Rough figures, taken from calculations and perturbed at random.

The approximate DFT-r2SCAN segregation energy relative to bulk silicon for substitutional As on Ge or Si sites at the Si/Si0.75Ge0.25(001) heterointerface (0.83×10¹⁴ per cm²) (remark: the alloy is an ordered stand-in) is about 0.08 eV.
If you need the segregation energy relative to bulk silicon for substitutional Sn on the Si site at the GaP/Si(001) interface (1.69×10¹⁴ per cm²), approximate DFT-r2SCAN gives 0.0 eV.
Estimated segregation energy relative to bulk silicon for the Si0.5Ge0.5/Si(001) heterojunction with Na incorporated interstitially at the interface (1.69×10¹⁴ per cm²) (remark: the alloy is an ordered stand-in) (approximate DFT-HSE06): about -0.22 eV.
With exchange and correlation described by approximate DFT-r2SCAN, the segregation energy from bulk In0.5Al0.5As for interstitial H at the In0.5Al0.5As/In0.5Ga0.5As(001) interface (1.44×10¹⁴ per cm²) is -0.23 eV.
Evaluating the segregation energy from bulk GaAs for the In-on-Al or In-on-Ga substitutional defect at the interface of Al0.25Ga0.75As on (001) GaAs (1.56×10¹⁴ per cm²) with approximate DFT-HSE06 gives -0.08 eV.
The table lists the approximate DFT-HSE06 segregation energy from bulk GaAs for interfacial As-site C in the Al0.5Ga0.5As/GaAs(001) heterostructure (1.56×10¹⁴ per cm²) as about -0.2 eV.
With approximate DFT-r2SCAN, the segregation energy from bulk In0.5Al0.5As for substitutional Mg on the Al, Ga or In site at the In0.5Al0.5As/In0.5Ga0.5As(001) heterointerface (1.44×10¹⁴ per cm²) is -0.12 eV.
